Neural-network predictions for known or invented materials.

Task: estimate the ML-DFT (r2SCAN) result for Sc2CoPdAl4 (Amm2).
Answer: elastic constant C11 166 GPa

Q: What does ML-DFT (r2SCAN) give for Sr₂RhZn₂ (Immm)?
A: The elastic constant C11 is 81 GPa.

Task: estimate the ML-DFT (r2SCAN) result for Sr₆Mg₁₆As₃Pt₈ (Amm2).
Answer: elastic constant C11 95 GPa

Q: What does ML-DFT (r2SCAN) give for Ra₂Ni₂Cu (Cmcm)?
A: The elastic constant C11 is 57 GPa.

Task: estimate the ML-r²SCAN+U result for Co₃TiY₂(PO₄)₆ (P1).
Answer: elastic constant C11 163 GPa

Q: What does ML-DFT (r2SCAN) give for Sc₄CN (C2/m)?
A: The elastic constant C11 is 198 GPa.

Task: estimate the ML-r²SCAN+rVV10 result for Ba₂InBi₃S₈ (C2/m).
Answer: elastic constant C11 78 GPa

Task: estimate the ML-DFT (r2SCAN) result for LaZrIn₂ (P4/mmm).
Answer: elastic constant C11 89 GPa

Task: estimate the ML-DFT (r2SCAN) result for RhCdBi (I4/mmm).
Answer: elastic constant C11 135 GPa

Q: What does ML-r²SCAN+rVV10 give for TiOS (P2₁/m)?
A: The elastic constant C11 is 152 GPa.

Q: What does ML-DFT (r2SCAN) give for YNiCuIn (R3m)?
A: The elastic constant C11 is 155 GPa.

Task: estimate the ML-DFT (r2SCAN) result for BaSr₃As₅P₁₂Pt₁₅ (P3̄1m).
Answer: elastic constant C11 199 GPa

Task: estimate the ML-DFT (r2SCAN) result for Al₃Zr₄ (I4/mmm).
Answer: elastic constant C11 179 GPa

Task: estimate the ML-DFT (r2SCAN) result for Ag2BeSnS4 (I-42m).
Answer: elastic constant C11 88 GPa

Q: What does ML-r²SCAN+rVV10 give for Zn₃TeSe₂ (R3̄)?
A: The elastic constant C11 is 95 GPa.

Q: What does ML-DFT (r2SCAN) give for DyMg₂Hf (P4mm)?
A: The elastic constant C11 is 110 GPa.